Properties predicted by machine learning for possibly hypothetical materials:

According to ML-r²SCAN+rVV10, amorphous Si64Co20Al16 oxide (remark: a learned potential made the glass) has an E of 70 GPa.

At the ML-r²SCAN+rVV10 level, melt-quenched amorphous chromium-boron (59 at.% Cr and 41 at.% B, ρ = 2.981 g/cm³) (remark: a learned potential made the glass) shows an E of 425 GPa.

According to ML-r²SCAN+rVV10, amorphous Nb67Ti26Ni7 oxide (remark: a learned potential made the glass) has an E of 81 GPa.

According to ML-r²SCAN+rVV10, amorphous Al38Zn32Ag23In7 oxide (remark: a learned potential made the glass) has an E of 95 GPa.

At the ML-r²SCAN+rVV10 level, amorphous Ti60Si40 oxide (remark: a learned potential made the glass) shows an E of 82 GPa.

At the ML-r²SCAN+rVV10 level, melt-quenched amorphous phosphorus-tellurium-sulfur (3 at.% P, 64 at.% Te and 33 at.% S) (remark: a learned potential made the glass) shows an E of 17.6 GPa.

At the ML-r²SCAN level, amorphous cobalt-hafnium-boron (69 at.% Co, 22 at.% Hf and 9 at.% B) (remark: a learned potential made the glass; the modulus is about 15% above a fully relaxed glass's) shows an E of 146 GPa.

According to ML-r²SCAN+rVV10, amorphous B39Ta22Si21Ti18 oxide (remark: a learned potential made the glass) has an E of 60 GPa.

According to ML-r²SCAN+rVV10, melt-quenched amorphous Si18.6Al14Li6.2O61.2 (remark: a learned potential made the glass) has an E of 82 GPa.

According to ML-r²SCAN+rVV10, melt-quenched amorphous B24.3Si16.2O40.4N19 (remark: a learned potential made the glass) has an E of 70 GPa.

At the ML-r²SCAN+rVV10 level, melt-quenched amorphous niobium-hydrogen (62 at.% Nb and 38 at.% H, ρ = 2.555 g/cm³) (remark: a learned potential made the glass) shows an E of 190 GPa.

According to ML-r²SCAN+rVV10, amorphous Sc70Hf27Si3 oxynitride with 19% N (remark: a learned potential made the glass) has an E of 145 GPa.